Output of a DFT surrogate (not calculations)

[ML-r2SCAN meta-GGA] Ni2Ga3/AlAs (110): interface energy = 1.2 J/m²
[ML-r2SCAN meta-GGA] VRh/AlGaAs2 (001): interface energy = 0.5 J/m²
[ML-r2SCAN meta-GGA] MgGa2 on AlN(10-10): interface energy = 1.7 J/m²
[ML-r2SCAN meta-GGA] V3Pd/6H-SiC (0001): interface energy = 1.4 J/m²
[ML-r2SCAN meta-GGA] ScIr/3C-SiC (100): interface energy = 1.3 J/m²
[ML-r2SCAN meta-GGA] Pt3Si on ZnSe(001): interface energy = 1.0 J/m²
[ML-r2SCAN meta-GGA] Y5Sn3 on Si(111), with segregated Ge: interface energy = 0.1 J/m²
[ML-r2SCAN meta-GGA] TaRh3 on GaAs(110): interface energy = 0.7 J/m²